Machine-learning estimates, not calculations

* β-Ga2O3, P substituting for O with the Si_O substitutional defect as its nearest neighbour: surrogate HSE06 binding energy when E_F lies at the host's own trapped hole's level -4.66 eV
* diamond, 1NN complex of substitutional S on the C site with Cl at a site normally held by C: ML-predicted HSE06 energy released by the reaction Cl_C(-1) + S_C(0) → Cl_C–S_C(-1) 4.79 eV
* wurtzite GaN (space group P63mc), substitutional Sn on the Ga sublattice paired with a Ni atom at an interstitial site: ML-estimated HSE06 (remark: shallow levels aren't counted) E_C − ε(+3/+2) 3.02 eV
* 2H-WSe2 (space group P63/mmc), As_Se-B_W pair: surrogate HSE06 binding energy (positive if they attract) (As_Se(0) + B_W(0) + h⁺ → As_Se–B_W(+1)) 0.63 eV
* 2H-MoS2 (space group P63/mmc), Cl interstitial next to a H_i interstitial: estimated HSE06 binding energy (positive if they attract) (Fermi level at the conduction band's bottom) 0.76 eV
* β-Si3N4, Al on Si's site next to S on N's site: surrogate HSE06 binding energy (positive if they attract) (Al_Si(0) + S_N(+1) → Al_Si–S_N(+1)) 0.43 eV
* TiO2 (space group P42/mnm), migration of interstitial tungsten, rutile, charge +2: surrogate HSE06 diffusion barrier 1.89 eV
* α-Al2O3, first-neighbour pair formed by W substituting for Al and Si substituting for Al: ML-HSE06 (remark: shallow levels aren't counted) transition level below conduction band (-1/-2) 1.12 eV